Rough figures, taken from calculations and perturbed at random

compound	system	method	binding energy (positive if they attract) (between neutral defects) [eV]
monoclinic gallia	(Ge_Ga + Mg_Ga) complex	approximate HSE06	3.72